# Machine-learning estimates (not simulated directly)

At the ML-r2SCAN shifted to the HSE06 gap + spin-orbit coupling level, HgCd4Te5 (R3m) shows a refractive index along the c axis at 589 nm of 3.20.